Calculated results with some random noise added

Crystal & Space group & System & Functional & Remark & Result \\
\hline
hexagonal La2O3 & - & F on O's site next to N on O's site & approximate HSE06 & the host may rearrange around F_O–N_O(+5); F_O–N_O(+5) may not be converged; F_O–N_O(+3) has rearranged away from the named sites; the host may rearrange around F_O–N_O(+3) & energy of the +5/+3 transition below the conduction band bottom 4.08 eV \\
C & Fd-3m & 1NN complex of Be on the C sublattice with a single O atom replacing C & approximate HSE06 & - & transition level below conduction band (-1/-2) 0.44 eV \\